| Formula | Space group | System | Functional | Remark | Result |
|---|---|---|---|---|---|
| Pm-3m YPd3(100) on R3m GeTe(11-20) | - | - | ML-r²SCAN+rVV10 with HSE06 band edges | this method failed a lab check | electron barrier 0.66 eV |
| a-Al$_{0.74}$Sr$_{0.14}$La$_{0.12}$O$_{1.168}$N$_{0.175}$ | - | - | ML-r2SCAN | a learned potential made the glass | static dielectric constant 11.4 |
| Al$_{x}$Ga$_{1-x}$As (x = 0.5)/Ge heterojunction, coherently strained to (001)-oriented AlAs$_{0.875}$Sb$_{0.125}$ | - | - | ML-HSE06 with spin–orbit coupling | this method failed a lab check | electron barrier from the first layer into the second -0.38 eV |
| YSc$_{3}$Pt | Pnma, No. 62 | - | ML-r2SCAN | - | energy of formation -0.59 eV per atom |
| Zr$_{77}$Al$_{23}$ metallic glass | - | - | ML-r2SCAN | a learned potential made the glass | formation energy -0.12 eV/atom |
| ScZrNi | P4/mbm, No. 127 | - | ML-r2SCAN | - | plasma frequency 2.76 eV |
| Pd$_{5}$Ag$_{2}$Te | I4mm, No. 107 | - | ML-r2SCAN | - | shear modulus 31.9 GPa |
| SrAl$_{4}$ | I4/mmm, No. 139 | neutral missing Sr atom, Sr-rich | ML-r2SCAN | - | defect formation energy 2.80 eV |